Approximate values from a learned model for materials that may not exist

Calculations on LuIn₂ [I4/mcm] with ML-GGA-PBEsol yield an electron-phonon resistivity at 300 K of 19.8 μΩ cm. With ML-r²SCAN, we obtain for Ac₂Pd₃Se₄Cl₅ [P4₂/mmc] an electron-phonon resistivity at 300 K of 78 μΩ cm. With ML-r²SCAN, we obtain for Er₄Sb₃ [I4̄3d] an electron-phonon resistivity at 300 K of 117 μΩ cm. Calculations on Rh2Ag [P-3m1] with ML-r²SCAN yield an electron-phonon resistivity at 300 K of 8.1 μΩ cm.